Estimates from a network trained on simulations for materials that may not exist:

Calculations on Hf(0001) on MoSi2(001) (molybdenum disilicide structure) with ML-r2SCAN+rVV10 (remark: this method failed a lab check) yield a work of separation of 4.4 J/m².